Surrogate-model predictions

P-421c Pd4S(100) on Fm-3m KH(110) by ML-r²SCAN+rVV10 (remark: this method failed a lab check: work of separation) -> interfacial work of separation 1.73 J m-2
hcp Tl(101̄0) on a cubic Ba₃SnO(100) substrate by ML-r²SCAN+rVV10 -> interfacial work of separation 1.12 J m-2
orthorhombic Co₂Si(001) on an orthorhombic PtGe₂(010) substrate by ML-r²SCAN+rVV10 -> interfacial work of separation 2.77 J m-2
tetragonal ZrO₂(001) on a rhombohedral NaHF₂(011̄2) substrate by ML-r²SCAN+rVV10 -> interfacial work of separation 0.64 J m-2
Fm-3m Xe(100) on Cmcm Sr2Ta2O7(010) by ML-r²SCAN+rVV10 -> interfacial work of separation 0.16 J m-2
hexagonal V₂AlC(0001) on a trigonal ZrSe₂(0001) substrate by ML-r²SCAN+rVV10 (remark: this method failed a lab check: work of separation) -> interfacial work of separation 2.02 J m-2
bcc V(110) on a tetragonal Pb₂ZrTiO₆(100) [perovskite (110)] substrate by ML-r²SCAN+rVV10 (remark: this method failed a lab check: work of separation) -> interfacial work of separation 3.25 J m-2
trigonal Ni₂In₃(011̄1) on a cubic Nb₃Ge(110) substrate by ML-r²SCAN+rVV10 -> interfacial work of separation 3.26 J m-2
interface between Mg(0001) and RhSi(110) by ML-r²SCAN+rVV10 (remark: this method has passed no lab check, and failed one on pairs that react) -> interfacial work of separation 2.01 J m-2
Pm-3m Cu3Au(110) on P63/mmc Hf(10-10) by ML-r²SCAN+rVV10 -> interfacial work of separation 3.89 J m-2
orthorhombic Zr₃AlN(001) on a cubic LaMg(110) substrate by ML-r²SCAN+rVV10 -> interfacial work of separation 2.07 J m-2
rock-salt TbAs(100) on a half-Heusler NbFeSb(110) substrate by ML-r²SCAN+rVV10 (remark: this method failed a lab check: work of separation) -> interfacial work of separation 1.78 J m-2
fcc Cu(100) on a zircon-type CaCrO₄(110) substrate by ML-r²SCAN+rVV10 (remark: this method failed a lab check: work of separation) -> interfacial work of separation 0.9 J m-2
R-3 CrCl3(0001) on P212121 GeF2(101) by ML-r²SCAN+rVV10 -> interfacial work of separation 0.2 J m-2
hexagonal YGa₂(0001) on a hexagonal Nb₃Te₄(101̄0) substrate by ML-r²SCAN+rVV10 -> interfacial work of separation 1.67 J m-2
cubic Ar(100) on a tetragonal CuGaS₂(110) substrate by ML-r²SCAN+rVV10 -> interfacial work of separation 0.15 J m-2
Fm-3m NaI(110) on F-43m ZnSe(110) by ML-r²SCAN+rVV10 -> interfacial work of separation 0.26 J m-2
cubic TbHg(110) on a trigonal NiTe₂(0001) substrate by ML-r²SCAN+rVV10 -> interfacial work of separation 1.78 J m-2
orthorhombic VB(010) on a cubic LuRh₂(100) substrate by ML-r²SCAN+rVV10 -> interfacial work of separation 4.8 J m-2
orthorhombic Ru₂Si(100) on a hexagonal VB₂(101̄2) substrate by ML-r²SCAN+rVV10 -> interfacial work of separation 5.09 J m-2
PbFCl-type CaHBr(001) on a rhombohedral Bi₂Te₂Se(0001) substrate by ML-r²SCAN+rVV10 -> interfacial work of separation 0.22 J m-2
Im-3m Ta(110) on I-4 Cu2ZnSnS4(100) by ML-r²SCAN+rVV10 (remark: this method failed a lab check: work of separation) -> interfacial work of separation 2.96 J m-2
orthorhombic FeB(210) on a cubic Ir(100) substrate by ML-r²SCAN+rVV10 -> interfacial work of separation 4.9 J m-2
hcp Er(101̄0) on a rock-salt NaH(100) substrate by ML-r²SCAN+rVV10 (remark: this method failed a lab check: work of separation) -> interfacial work of separation 0.81 J m-2
hexagonal CuAlO₂(112̄0) on a hexagonal BaNiO₃(101̄0) substrate by ML-r²SCAN+rVV10 -> interfacial work of separation 0.68 J m-2
fcc Cu(100) on a tetragonal SrMoO₄(101) substrate by ML-r²SCAN+rVV10 (remark: this method failed a lab check: work of separation) -> interfacial work of separation 0.64 J m-2
L10 NbIr(101) on a rosiaite-type PbSb₂O₆(101̄1) substrate by ML-r²SCAN+rVV10 (remark: this method failed a lab check: work of separation) -> interfacial work of separation 2.83 J m-2
fcc Ni(100) on a cubic GaN(100) substrate by ML-r²SCAN+rVV10 (remark: this method failed a lab check: work of separation) -> interfacial work of separation 4.36 J m-2
tetragonal TaTe₄(100) on a fcc Pd(110) substrate by ML-r²SCAN+rVV10 -> interfacial work of separation 2.42 J m-2
hexagonal PtSn(101̄1) on a wurtz-stannite Cu₂CdSiSe₄(010) substrate by ML-r²SCAN+rVV10 (remark: this method failed a lab check: work of separation) -> interfacial work of separation 1.21 J m-2
body-centered tetragonal In(101) on a monoclinic BaBiO₃(111) substrate by ML-r²SCAN+rVV10 (remark: this method failed a lab check: work of separation) -> interfacial work of separation 1.57 J m-2
monoclinic CuAl(001) on a kesterite Cu₂ZnGeTe₄(001) substrate by ML-r²SCAN+rVV10 (remark: this method failed a lab check: work of separation) -> interfacial work of separation 1.6 J m-2